# Machine-learning estimates for possibly hypothetical materials (not first-principles results)

Crystal	Space group	Case	Functional	Remark	Result
β-Ga1.75In0.25O3/β-AlGa0.75In0.25O3 heterostructure (substrate: β-Al1.5In0.25Ga0.25O3(−201))	-	-	an ML model of a dielectric-dependent hybrid + SOC	this method failed a lab check	electron barrier from the first layer into the second 0.69 eV
KTlW2O8	No. 2	-	ML-r2SCAN	-	static dielectric constant 12.8
Ba2Ta2O7	Pnma	-	ML-HSE06 with spin-orbit coupling where it matters, over all directions	-	electron effective mass 0.92 electron masses
nickel containing dissolved titanium at 750 kelvin	-	-	ML-r2SCAN	-	free energy of segregation to grain boundaries -0.39 eV
La2HgZnSn2O9	P21/c	-	ML-HSE06	-	electronic permittivity 4.33
Eu2CB2O8	No. 60	-	ML-r2SCAN	-	electron effective mass 20.5 electron masses
Sr2SbH2	I4/mmm	-	ML-r2SCAN	-	bulk modulus 33.6 GPa
Cd2SnSiP4	No. 82	missing phosphorus atom	ML-HSE06	further charges may be stable	transition level above valence band (+1/0) 0.97 eV
Ca4CoHf6Ti5O27F	P1	(01-1) surface, from the bulk band edges	ML-HSE06	-	ionization energy 7.50 eV
CsAlCO4	Pca21	at 300 K	ML-r2SCAN	-	isotopically pure lattice thermal conductivity 0.85 W/(m K)
a-Hf13Sb5S77Te5	-	-	ML-r2SCAN+rVV10	a learned potential made the glass	formation energy -0.39 eV/atom
Ca2In3GaAg3Pt	Amm2	-	ML-r2SCAN	-	shear modulus 26.9 GPa